Machine-learning estimates (not simulated directly)

[ML-HSE06] LiNb₃O₈ (space group Cmcm, no. 63), vanadium substituting for Li (remark: further charges may be stable): (+1/0) donor level above the valence band = 4.0 eV
[ML-r²SCAN+rVV10] amorphous silicon calcium oxynitride (Ca/(Si+Ca) = 0.42, N/(N+O) = 0.33) (remark: a learned potential made the glass): gravimetric density = 2.9 g/cc
[ML-r²SCAN+rVV10 with HSE06 band edges] Pnma SnS(100) on R-3m RbLaS2(0001): valence band offset of SnS with respect to RbLaS₂ = -0.7 eV
[ML-r²SCAN+rVV10 with HSE06 band edges] vanadium(110)/β-gallia-type gallium oxide (100) interface: Φ_Bn = 0.1 eV
[ML-r2SCAN] Hf₃Ag/a-ZrO₂ (remark: a learned potential made the glass; this method failed a lab check): effective work function = 3.7 eV
[ML-r²SCAN+rVV10 with HSE06 band edges] BaTiSi₃O₉(0001)/molybdenum diselenide (0001) heterostructure, fit 2: valence band offset of BaTiSi₃O₉ with respect to MoSe₂ = -2.6 eV
[ML-r²SCAN+rVV10] Ir₃PtIn₂Sb₂ (space group Pm, no. 6): heat of formation = -0.3 eV atom⁻¹
[ML-r2SCAN] Al₂Mo₂C₃ (space group C2/m, no. 12): plasma energy ħω_p = 3.2 eV
[ML-r2SCAN] Ga₂AsP(001) covered by LaRh₃: energy per unit interface area = -0.6 J/m²
[ML-r2SCAN] TiWAl₆ (space group P4/mmm, no. 123): shear modulus G = 108 GPa
[ML-HSE06] AcAgTeSe(01-18) surface (space group R-3m, no. 166), from the bulk band edges: VBM depth below vacuum = 5.2 eV
[ML-r²SCAN+rVV10 with HSE06 band edges] tungsten(110)/monolayer zirconium diselenide junction (remark: this method failed a lab check): Φ_Bn = 0.4 eV
[ML-r2SCAN] ScZrTa3C5 (space group I4mm), (213) surface: surface energy σ = 1.8 J/m²
[ML-r²SCAN with HSE06's shift] amorphous Si85Na15 oxide (remark: a learned potential made the glass; this method failed a lab check): predicted optical band gap (Tauc) = 7.0 eV
[ML-r2SCAN] PaS₂Br (space group Cmcm, no. 63): electronic contribution to the dielectric constant from r2SCAN = 9
[ML-HSE06 with spin–orbit coupling] Ga₀.₁₈₇₅In₀.₈₁₂₅As–Hg₀.₁₂₅Cd₀.₈₇₅S₀.₄₃₇₅Se₀.₅₆₂₅ heterointerface, strained to InP (001) (remark: this method failed a lab check): conduction band offset of Hg₀.₁₂₅Cd₀.₈₇₅S₀.₄₃₇₅Se₀.₅₆₂₅ with respect to In₀.₈₁₂₅Ga₀.₁₈₇₅As = 0.0 eV
[ML-r²SCAN+rVV10 with HSE06 band edges] silver(100)/monolayer h-BN junction (remark: this method failed a lab check): Φ_Bn = 2.5 eV
[ML-r²SCAN with HSE06's shift] amorphous bismuth silicon oxynitride (Si/(Bi+Si) = 0.43, N/(N+O) = 0.32) (remark: a learned potential made the glass; this method failed a lab check): predicted optical band gap (Tauc) = 3.1 eV
[ML-r²SCAN, over all directions] LiSi₂P₃ (space group Cmc2₁, no. 36): conduction-band effective mass = 0.5 m_e
[ML-r2SCAN] TcCo₂Si₈ (space group Cmmm, no. 65): bulk modulus K = 179 GPa
[ML-r2SCAN] Sn in Ta at 700 K: free energy of grain boundary segregation = -0.4 eV
[ML-r2SCAN] a-Sc₀.₆₉Ge₀.₂₄Zr₀.₀₇O₁.₆₆ (remark: a learned potential made the glass): static relative permittivity ε_r = 17
[ML-r²SCAN+rVV10] a-Ni₀.₉₆O₀.₀₄ (3.389 g/cc) (remark: a learned potential made the glass): Young modulus = 308 GPa
[ML-r²SCAN+rVV10 with HSE06 band edges] TiAl(101) on MgTiO3(0001) (ilmenite structure): Φ_Bn = 0.6 eV
[ML-r²SCAN+rVV10] CrGe₃Te₅ (space group P3m1, no. 156): shear modulus G = 20 GPa
[ML-r²SCAN with HSE06 band edges] C₁₀H₇BrN₂O₂ (space group P-1, no. 2), Co substituting for H (CoH) (remark: further charges may be stable): (+1/0) donor level above the valence band = 1.2 eV
[ML-r²SCAN+rVV10] hexagonal cadmium sulfide (10-10) grown on palladium thiophosphate (0001) (remark: this method failed a lab check): separation work = 0.2 J/m²
[ML-RPBE] ZrCu₂Ta(110) surface (space group Fm-3m, no. 225): DFT-RPBE CO adsorption energy = -2.4 eV
[ML-r2SCAN] Zr3Cu4Si2 on 4H-SiC(000-1): energy per unit interface area = 1.0 J/m²
[ML-r2SCAN] AgN3O3 (space group C2/m) (remark: without LO-TO splitting): maximum zone-center phonon frequency (no LO-TO splitting) = 1952 cm^-1
[ML-HSE06] C₅H₉NO₂SrSe (space group P2₁, no. 4): predicted energy gap = 4.9 eV
[ML-r2SCAN] NaBeSb (space group Pnma, no. 62): heat of formation = -0.3 eV atom⁻¹